# Output of a DFT surrogate for possibly hypothetical materials

| Formula | Theory | Barrier height for holes going from CaHBr to Sr3SiO [eV] |
|---|---|---|
| orthorhombic inverse perovskite Sr3SiO (010) with a matlockite-type CaHBr (001) overlayer | ML-r2SCAN+rVV10 with HSE06 band edges | -4.60 |